A fitted model's guesses for known or invented materials

Calculations on Zn2V4Sc5Si3C4 in C2/c with ML-r2SCAN yield an atomization energy per atom of 5.51 eV atom⁻¹. With ML-r2SCAN, we obtain for indium hafnium nitride (InHf3N5) in C2/m an atomization energy per atom of 6.48 eV atom⁻¹. With ML-r2SCAN, we obtain for Zr2CaMg6 in P6/mmm an atomization energy per atom of 2.61 eV atom⁻¹. Calculations on copper aluminum oxide (CuAlO4) in I41md with ML-r2SCAN yield an atomization energy per atom of 4.62 eV atom⁻¹. Calculations on aluminum palladium germanide (Al4PdGe) in C2/m with ML-r²SCAN+rVV10 yield an atomization energy per atom of 4.12 eV atom⁻¹. Calculations on TlPu2Ti8 intermetallic in C2/m with ML-r2SCAN yield an atomization energy per atom of 4.28 eV atom⁻¹. With ML-r2SCAN, we obtain for Zr7MgO6N6 in Pa-3 an atomization energy per atom of 6.99 eV atom⁻¹. With ML-r2SCAN, we obtain for strontium zirconium oxide (Sr2ZrO4) in Pbca an atomization energy per atom of 6.37 eV atom⁻¹.